Estimated by a model fitted to DFT

* cubic Sc2O3 (space group Ia-3), 1NN complex of Y occupying one Sc site with an interstitial K atom: ML-estimated HSE06 (remark: shallow levels aren't counted) E(+1/-1) − E_VBM 5.27 eV
* wurtzite AlN, complex of Be substituting for Al and N at an interstitial site at nearest-neighbour separation: ML-predicted HSE06 E_B (neutral) 2.89 eV